A fitted model's guesses (not simulated directly).

According to ML-r2SCAN with HSE06 band edges, Cd2SeTe(110) covered by HfRh3 (remark: this method failed a lab check) has a φ_Bn of -0.17 eV.

According to ML-r2SCAN with HSE06 band edges, AlGaSb2(001) covered by TaNi2Ga (remark: this method failed a lab check) has a φ_Bn of 0.47 eV.

According to ML-r2SCAN with HSE06 band edges, Si(111) covered by PdSn3, with Zn segregation (remark: this method failed a lab check) has a φ_Bn of 0.69 eV.

At the ML-r2SCAN with HSE06 band edges level, Ge(001) covered by PdPb2 (remark: this method failed a lab check) shows a φ_Bn of 0.65 eV.

According to ML-r2SCAN with HSE06 band edges, NbRh on ZnS(001) (remark: this method failed a lab check) has a φ_Bn of 1.10 eV.

According to ML-r2SCAN with HSE06 band edges, CdSe(000-1) covered by Ca3Au (remark: this method failed a lab check) has a φ_Bn of -0.45 eV.

According to ML-r2SCAN with HSE06 band edges, 3C-SiC(001) covered by RhGa (remark: this method failed a lab check) has a φ_Bn of 0.84 eV.

According to ML-r2SCAN with HSE06 band edges, AlGaN2(000-1) covered by ReB2 (remark: this method failed a lab check) has a φ_Bn of 1.62 eV.